Surrogate-model predictions

We ran ML-r2SCAN+rVV10 on TaSe3(001) on top of Sr3SiO(100) (remark: this method failed a lab check: work of separation) and found that its work of separation per unit area is 1.47 J/m².

We ran ML-r2SCAN+rVV10 on CdP2(100) on top of ZnF2(100) and found that its work of separation per unit area is 0.52 J/m².

When Nb2B3(010) on top of MoC(10-10) is calculated with ML-r2SCAN+rVV10, the work of separation per unit area is 5.12 J/m².

We ran ML-r2SCAN+rVV10 on Be(0001) deposited on ZnF2(110) (rutile type) (remark: this method failed a lab check: a work of adhesion's change between two substrates) and found that its interface separation energy is 0.69 J/m².

When Ru2Si(001) on top of LaB6(111) is calculated with ML-r2SCAN+rVV10, the work of separation per unit area is 2.72 J/m².

We ran ML-r2SCAN+rVV10 on WB2(0001) on top of CoGa(111) and found that its work of separation per unit area is 5.03 J/m².

When CuCl(110) on top of Sb2Te3(0001) is calculated with ML-r2SCAN+rVV10, the work of separation per unit area is 0.28 J/m².

We ran ML-r2SCAN+rVV10 on NiSb2(010) on top of V5Si3(110) and found that its work of separation per unit area is 2.66 J/m².

We ran ML-r2SCAN+rVV10 on PrPt2(100) on top of ZrPtGe(100) and found that its work of separation per unit area is 3.96 J/m².

We ran ML-r2SCAN+rVV10 on P4/nmm ThOS(001) on Pbcn Rh2S3(010) and found that its work of separation per unit area is 0.59 J/m².

We ran ML-r2SCAN+rVV10 on Fe(110) deposited on B-terminated ScB2(0001) (aluminium diboride type) (remark: this method has passed no lab check, and failed one on pairs that react) and found that its interface separation energy is 5.5 J/m².

When KCl(100) on top of BaO2(001) is calculated with ML-r2SCAN+rVV10, the work of separation per unit area is 0.29 J/m².

We ran ML-r2SCAN+rVV10 on Li(110) deposited on SnO2(100) (rutile type) (remark: this method failed a lab check: a work of adhesion's change between two substrates) and found that its interface separation energy is 2.99 J/m².

We ran ML-r2SCAN+rVV10 on Cmcm Ta3N5(001) on Ima2 Ca2Ga2O5(010) and found that its work of separation per unit area is 1.87 J/m².

When PbBr2(100) on top of AgSbF6(100) is calculated with ML-r2SCAN+rVV10, the work of separation per unit area is 0.33 J/m².

We ran ML-r2SCAN+rVV10 on Pd3Sn(100) on top of CdSnAs2(100) (remark: this method failed a lab check: work of separation) and found that its work of separation per unit area is 2.36 J/m².

We ran ML-r2SCAN+rVV10 on HgIn(01-12) on top of YSi(010) and found that its work of separation per unit area is 1.63 J/m².

When R-3m PtCoO2(0001) on P63/mmc AgCoO2(0001) is calculated with ML-r2SCAN+rVV10 (remark: this method failed a lab check: work of separation), the work of separation per unit area is 3.11 J/m².

We ran ML-r2SCAN+rVV10 on Pb(100) on top of monoclinic HfO2(10-1) (remark: this method failed a lab check: work of separation) and found that its work of separation per unit area is 0.59 J/m².

When Bi4Se3(0001) on top of La2O2Te(102) is calculated with ML-r2SCAN+rVV10 (remark: this method failed a lab check: work of separation), the work of separation per unit area is 0.48 J/m².

We ran ML-r2SCAN+rVV10 on Nb2GaC(0001) on top of Ba3P2O8(01-15) (remark: this method failed a lab check: work of separation) and found that its work of separation per unit area is 1.32 J/m².

When Sr(111) on SrSnO3(001) (orthorhombic perovskite structure) is calculated with ML-r2SCAN+rVV10 (remark: this method failed a lab check: a work of adhesion's change between two substrates), the interface separation energy is 2.36 J/m².

We ran ML-r2SCAN+rVV10 on Ti5Al2C3(0001) on top of Hf2Ge(112) and found that its work of separation per unit area is 3.68 J/m².

When V3Ge(110) on top of CuSe2(001) is calculated with ML-r2SCAN+rVV10, the work of separation per unit area is 4.74 J/m².